formula  symmetry  functional  result
P4O6Se4  I-4c2  ML-r2SCAN+rVV10  elastic constant (C12) 7 GPa
NiGe2O5  Cm  ML-r2SCAN+U shifted to the HSE06 gap  direct absorption at 589 nm 0.0 per μm
Sm3Co6Zn5  Immm  ML-DFT-r2SCAN  elastic constant (C66) 55.4 GPa
Zr2InN  R-3m  ML-DFT-r2SCAN  Young's modulus 190 GPa